{"compound": "Ru2Sb3Te", "space_group": "Pm", "method": "ML-DFT (r2SCAN)", "single-crystal elastic constant C44 [GPa]": 67.0}
{"compound": "LiCaMg2", "space_group": "Fm-3m", "method": "ML-DFT (r2SCAN)", "single-crystal elastic constant C44 [GPa]": 28.3}
{"compound": "Mn3Rh4", "space_group": "R-3m", "method": "ML-DFT (r2SCAN)", "single-crystal elastic constant C44 [GPa]": 73.5}
{"compound": "Pr3Sn4Ge4", "space_group": "Immm", "method": "ML-DFT (r2SCAN)", "single-crystal elastic constant C44 [GPa]": 20.0}
{"compound": "FeCo2Ni2Pt4", "space_group": "P63mc", "method": "ML-DFT (r2SCAN)", "single-crystal elastic constant C44 [GPa]": 84.1}
{"compound": "Hf4VC4", "space_group": "Pmm2", "method": "ML-DFT (r2SCAN)", "single-crystal elastic constant C44 [GPa]": 137.2}
{"compound": "BaNi2P", "space_group": "P4/nbm", "method": "ML-r2SCAN+rVV10", "single-crystal elastic constant C44 [GPa]": 15.9}
{"compound": "La4PdPb3", "space_group": "Pmm2", "method": "ML-DFT (r2SCAN)", "single-crystal elastic constant C44 [GPa]": 18.5}
{"compound": "ZrTiSnC", "space_group": "P63mc", "method": "ML-DFT (r2SCAN)", "single-crystal elastic constant C44 [GPa]": 92.8}
{"compound": "NbMgCu", "space_group": "I4/mcm", "method": "ML-DFT (r2SCAN)", "single-crystal elastic constant C44 [GPa]": 61.2}
{"compound": "GaZr2N", "space_group": "R3m", "method": "ML-DFT (r2SCAN)", "single-crystal elastic constant C44 [GPa]": 99.7}
{"compound": "Sr3Ca3V2P6SO", "space_group": "P-1", "method": "ML-r2SCAN+rVV10", "single-crystal elastic constant C44 [GPa]": 28.3}
{"compound": "Pt2As", "space_group": "I4/mmm", "method": "ML-DFT (r2SCAN)", "single-crystal elastic constant C44 [GPa]": 26.8}
{"compound": "Nb3Bi2N", "space_group": "I4/mmm", "method": "ML-DFT (r2SCAN)", "single-crystal elastic constant C44 [GPa]": 11.2}
{"compound": "EuZn2Al2", "space_group": "Pmmm", "method": "ML-DFT (r2SCAN)", "single-crystal elastic constant C44 [GPa]": 60.4}
{"compound": "Nb4SiTe4", "space_group": "Pbam", "method": "ML-r2SCAN+rVV10", "single-crystal elastic constant C44 [GPa]": 23.0}